Calculated results with some random noise added

HfSiO$_4$ (space group I4$_1$/amd), complex of an interstitial hydrogen atom and a silicon antisite on the hafnium site
functional: approximate DFT-HSE06
pairing energy for Si$_{\mathrm{Hf}}$[0] + H$_{\mathrm{i}}$[-] -> (Si$_{\mathrm{Hf}}$-H$_{\mathrm{i}}$)[-] (> 0 is attractive): 2.86 eV

4H-SiC (space group P63mc), interstitial N next to interstitial O
functional: approximate DFT-HSE06
remark: N_i–O_i can rearrange into a lower defect; N_i can rearrange into a lower defect
pairing energy for N$_{\mathrm{i}}$[+] + O$_{\mathrm{i}}$[+] -> (N$_{\mathrm{i}}$-O$_{\mathrm{i}}$)[2+] (> 0 is attractive): 2.38 eV